# Machine-learning estimates for known or invented materials (not first-principles results)

With ML-r2SCAN+rVV10 with HSE06 band edges, we obtain for the Sr3BiN (110) (Pm-3m)/CuInSe2 (110) (I-42d) interface a valence band offset (Sr3BiN relative to CuInSe2) of 0.78 eV.
Calculations on Ge21N23 in P4/mmm with ML-r2SCAN yield a bulk modulus B of 186 GPa.
With ML-r2SCAN, we obtain for AlGaSb2 (001) covered by PdH an interface energy per unit area of -0.71 J/m².
Calculations on amorphous Ga3Si4Te93 with ML-r2SCAN+rVV10 (remark: a learned potential made the glass) yield a mass density (ρ) of 5.55 g/cm^3.
Calculations on ZnPdTeO6 in R-3m with ML-r2SCAN+rVV10 yield a conduction-band effective mass of 1.36 m_e.
With ML-r2SCAN, we obtain for RhYAs2 in #166 an intrinsic resistivity at 300 K of 54 μΩ·cm.
Calculations on Ce2BaRaAs4 in #74 with ML-r2SCAN+rVV10 yield a bulk modulus B of 56 GPa.
Calculations on Ag4B9Se9 in #2 with ML-HSE06, on the structure from r2SCAN+rVV10 yield a high-frequency dielectric constant (HSE06) of 5.95.
With ML-r2SCAN, we obtain for a (0001)-oriented Zn2Au2Ti3 surface in #166 an electron work function of 4.21 eV.
With ML-r2SCAN+rVV10, we obtain for I4mm BaSrTi2O6(100) [perovskite (110)] on Fd-3m Al(100) (remark: this method failed a lab check) an interface separation energy of 1.63 J/m².
Calculations on Li3Cu2NbO4F4 in #82 with ML-r2SCAN yield an estimated band-gap energy of 1.36 eV.
Calculations on Ta2Te3 (20-1) (C2/m)/Pd3P2S8 (0001) (P-3m1) with ML-r2SCAN+rVV10 (remark: this method failed a lab check) yield an interface separation energy of 0.15 J/m².